A fitted model's guesses for possibly hypothetical materials (not simulated directly):

Compound; Symmetry; System; Method; Ionization potential [eV]
ordered Cd0.75Hg0.25S(110) surface; Pmn2_1; from the bulk band edges; ML-HSE06; 6.50